F solute in Ag at 900 K was studied in ML-r²SCAN, where its free energy of segregation to grain boundaries equals -0.58 eV.

Ti solute in Ta at 600 K was studied in ML-r²SCAN, where its free energy of segregation to grain boundaries equals -0.41 eV.

Within ML-r²SCAN, N in Ti at 700 K is found to have a free energy of segregation to grain boundaries of -0.05 eV.

Tl solute in Co at 750 K was studied in ML-r²SCAN, where its free energy of segregation to grain boundaries equals -0.91 eV.

Within ML-r²SCAN, Cd solute in Al at 750 K is found to have a free energy of segregation to grain boundaries of -0.37 eV.

C in Pt at 650 K was studied in ML-r²SCAN, where its free energy of segregation to grain boundaries equals -0.34 eV.

Within ML-r²SCAN, Hf solute in Ti at 750 K is found to have a free energy of segregation to grain boundaries of -0.14 eV.

O in Ag at 550 K was studied in ML-r²SCAN, where its free energy of segregation to grain boundaries equals -0.37 eV.

Within ML-r²SCAN, Pt in Ir at 750 K is found to have a free energy of segregation to grain boundaries of -0.31 eV.

Pt solute in W at 700 K was studied in ML-r²SCAN, where its free energy of segregation to grain boundaries equals -1.73 eV.

Within ML-r²SCAN, C in Pd at 400 K is found to have a free energy of segregation to grain boundaries of -0.31 eV.

Within ML-r²SCAN, Cu in Ti at 850 K is found to have a free energy of segregation to grain boundaries of -0.41 eV.

S solute in Ti at 550 K was studied in ML-r²SCAN, where its free energy of segregation to grain boundaries equals -0.50 eV.

Hg solute in Pt at 900 K was studied in ML-r²SCAN, where its free energy of segregation to grain boundaries equals -0.31 eV.

Na solute in Ag at 550 K was studied in ML-r²SCAN, where its free energy of segregation to grain boundaries equals -0.26 eV.

Within ML-r²SCAN, Zr in Au at 650 K is found to have a free energy of segregation to grain boundaries of -0.19 eV.